# Surrogate-model predictions

ML-r2SCAN+rVV10 run on monoclinic KYGeSe4 (P21), (001) slab, from the bulk band edges finished: ionization potential = 4.01 eV